Within ML-r2SCAN+rVV10, Ti(0001) on AlF3(10−10) (rhombohedral trifluoride structure) (remark: this method failed a lab check) is found to have a W_sep of 1.45 J m⁻².

Within ML-r2SCAN+rVV10, amorphous Sb₀.₅₃Si₀.₃₇Ge₀.₁ (remark: a learned potential made the glass) is found to have a mass per unit volume of 5.04 g/cc.

Within ML-GGA-PBEsol, Au₂BaGe₂ in I4/mmm is found to have a bulk resistivity at room temperature of 25.2 μΩ cm.

Within ML-r2SCAN+rVV10, Ir(001) on BaO(110) (remark: this method failed a lab check) is found to have a W_sep of 1.81 J m⁻².

amorphous Si72Sr16Ti12 oxynitride with 6% N was studied in an ML model of a learned potential, where its density (d) equals 2.77 g/cc.

Within ML-r²SCAN, BaTiIr2Si in I-4m2 is found to have a bulk modulus B0 of 114 GPa.

Y₂AsSe in P4/mmm was studied in ML-r2SCAN+rVV10, from the Fermi surface, where its average plasma frequency equals 4.86 eV.

Within ML-r2SCAN+rVV10, Ni₂P₃Pt₂Se₂ in Cmme is found to have a modulus of elasticity in shear of 40.9 GPa.